ML-r²SCAN gives hexagonal Ca2Si3O8 (P63mc) an electron polaron binding of 181 meV.
ML-r²SCAN predicts that BaMg4Ni2 (P42/mnm) has a states at Fermi level with spin-orbit coupling of 0.498 per eV per atom.
ML-r²SCAN predicts that rhombohedral La2ZnSn2Ge2Ir4 (R-3m) has a resistivity times mean free path along worst axis of 42.5 ×10⁻¹⁶ Ω m².
ML-r2SCAN+rVV10 gives monoclinic CsK6RbBr8 (C2/m) an electron mass (along c) of 0.38 m_e.